Estimates for ideal, clean interfaces

Crystal	Functional	Work of separation [J/m²]
C2/m TaSb2(001) on Pm-3m MgPd(110)	ML-predicted r²SCAN+rVV10	2.4
rhombohedral PdCoO2(01-12) with a tetragonal Zr2Ni(211) overlayer	ML-predicted r²SCAN+rVV10	4.2